Machine-learning estimates, not calculations

beta-Si3N4 [P63/m], interstitial H next to interstitial N by estimated HSE06 (remark: shallow levels aren't counted) -> E(+2/+1) − E_VBM 0.24 eV
c-In2O3, interstitial Cr atom and H at an interstitial site on neighbouring sites by surrogate HSE06 (remark: shallow levels aren't counted) -> ε(+2/+1) above the valence band maximum 1.98 eV